Estimates for ideal, clean interfaces

compound	functional	interfacial work of separation [J/m2]
Fd-3m ZrW2(110) on P63/mmc Pt2B(0001)	ML-r2SCAN+rVV10	5.06
I4/mcm Mo5Ge3(101) grown on I4/mcm Mo5Si3(101)	ML-r2SCAN+rVV10	4.55